Machine-learning estimates, not calculations

Ti(0001)/B-terminated ReB2(0001) (rhenium diboride structure) interface by ML-predicted r2SCAN+rVV10 (remark: this method has passed no lab check, and failed one on pairs that react) -> work of separation 7.3 J/m²
orthorhombic AuSn4(010) grown on orthorhombic CrSBr(001) by ML-predicted r2SCAN+rVV10 (remark: this method failed a lab check: work of separation) -> work of separation 0.23 J/m²
P4/mbm Mo3B2(100) on P3121 BaZnO2(01-12) by ML-predicted r2SCAN+rVV10 (remark: this method failed a lab check: work of separation) -> work of separation 2.45 J/m²
MAX-phase Ti2AlN(10-10) grown on TiO2(100) (P42/mnm) by ML-predicted r2SCAN+rVV10 (remark: this method failed a lab check: work of separation) -> work of separation 1.56 J/m²
hexagonal NbAu2(11-20) grown on orthorhombic YF3(101) by ML-predicted r2SCAN+rVV10 (remark: this method failed a lab check: work of separation) -> work of separation 0.78 J/m²
P6/mmm YbSi2(11-20) on P63/mmc Be(0001) by ML-predicted r2SCAN+rVV10 -> work of separation 1.72 J/m²
Fm-3m Ni(111) on Pnma YCuS2(100) by ML-predicted r2SCAN+rVV10 (remark: this method failed a lab check: work of separation) -> work of separation 1.76 J/m²
Al3Sc(111) on YTaO4(010) (M′-fergusonite structure) by ML-predicted r2SCAN+rVV10 (remark: this method failed a lab check: a work of adhesion's change between two substrates) -> work of separation 0.97 J/m²
orthorhombic OsP2(101) grown on tetragonal InGaAs2(100) [zincblende (110)] by ML-predicted r2SCAN+rVV10 -> work of separation 1.49 J/m²
Im-3m Ta(110) on P4/mbm V3B2(201) by ML-predicted r2SCAN+rVV10 -> work of separation 5.54 J/m²
hexagonal Zr(0001) grown on C15 YNi2(111) by ML-predicted r2SCAN+rVV10 -> work of separation 3.29 J/m²
cubic CdSe(110) grown on hexagonal NaO(10-10) by ML-predicted r2SCAN+rVV10 -> work of separation 1.09 J/m²